formula	symmetry	theory	result
palladium arsenide (Pd6As)	P4/mmm	ML-r2SCAN, quasi-harmonic to first order	mean linear thermal expansion coefficient at 300 K from r2SCAN 12.5 10⁻⁶/K
Ga2Ag3Mo5Ir8Pd12	P21/m	ML-r2SCAN, quasi-harmonic to first order	mean linear thermal expansion coefficient at 300 K from r2SCAN 9.9 10⁻⁶/K
Pt4AlCr3	R3	ML-r2SCAN, quasi-harmonic to first order	mean linear thermal expansion coefficient at 300 K from r2SCAN 10.2 10⁻⁶/K
Ag-Mg compound Ag4Mg	I4/m	ML-r2SCAN, quasi-harmonic to first order	mean linear thermal expansion coefficient at 300 K from r2SCAN 20.1 10⁻⁶/K
Cu-Ir compound Cu3Ir	P4/nmm	ML-r2SCAN, quasi-harmonic to first order	mean linear thermal expansion coefficient at 300 K from r2SCAN 11.9 10⁻⁶/K
Ca2CoRhO6	P-1	ML-r2SCAN, quasi-harmonic to first order	mean linear thermal expansion coefficient at 300 K from r2SCAN 9.4 10⁻⁶/K
HfZn3	I422	ML-r2SCAN	mean linear CTE at 300 K 14.1 10⁻⁶/K
La2HfN3	I4/mmm	ML-r2SCAN, quasi-harmonic to first order	mean linear thermal expansion coefficient at 300 K from r2SCAN 8.3 10⁻⁶/K